# Surrogate-model predictions (not calculations)

a-SiO2/RaO_x/a-HfO2 (3.6×10¹⁴ Ra atoms/cm² in the interlayer) by ML-r2SCAN (remark: a learned potential made the glass; this method failed a lab check; the HfO2 is largely crystalline) → Vt shift -1.120 V
Tl2Cr2US6 (C2/m, monoclinic), (100)-oriented surface by ML-r2SCAN → ionisation energy 3.78 eV
dicobalt nitride (Co2N) (Cmcm, orthorhombic), (001)-oriented surface by ML-r2SCAN → work function 4.86 eV
CaTiIrO6 (P-31c) by ML-r2SCAN → G-modulus 53 GPa